* Lu3TmSe6 [No. 18]: ML-r2SCAN high-frequency dielectric constant 7.3
* Ca2GeTiSi2O10 [No. 2]: ML-HSE06 high-frequency dielectric constant 3.4
* Cu2ZnO3 [No. 119]: ML-r2SCAN high-frequency dielectric constant 6.4
* Ca3Cu12ZnSn16O48 [Fmm2]: ML-HSE06 high-frequency dielectric constant 4.2